Surrogate-model predictions

formula & method & remark & W_sep [J/m^2] \\
\hline
cubic RuAl (110) deposited on monoclinic VS4 (11-1) & estimated r2SCAN+rVV10 & this method failed a lab check: work of separation & 1.88 \\